Provenance: each value below was estimated by a machine-learned model emulating the named method, and none was calculated or measured. Some random noise has been added.

For reference, the estimated r²SCAN interfacial dopant segregation energy for Se substituting for Ge sitting between the Mo3Si (A15) film and the Ge(111) surface (remark: an idealized interface) is -2.70 eV.
In the case of Pd on Ge's site next to Sr on Si's site in zinc-blende SiGe (F-43m, an ordered alloy), the binding energy of the complex for neutral defects (positive if bound) from estimated HSE is 2.0 eV.
For the energy of segregation (dopant at the optimal interface site minus dopant in the semiconductor) for Ti0.8B0.2O1.63N0.18 on SiGe(001) with interstitial vanadium at the interface (remark: an idealized interface; a learned potential made the glass), the estimated r²SCAN value is about -2.3 eV.
For the Eb for neutral defects (energy released on pairing) of a vacancy of Ga next to Zr on Ga's site in CuAu-I ordered InGaAs2 (P-4m2, an ordered alloy), estimated HSE yields 1.29 eV.
With estimated r²SCAN, the segregation energy for one Hf atom in an interstitial position at the interface of SiGe(110) with an overlayer of NiSi (remark: an idealized interface) is about -2.5 eV.
The table lists the estimated r²SCAN work of adhesion (energy per area to part the interface into relaxed surfaces, leaving the impurity where the energy is lower) for CuZn(110)/GaN(10-10) with a sheet density of 9.1e14 H atoms per cm² between film and substrate (remark: not checked against measurements) as 0.9 J m-2.
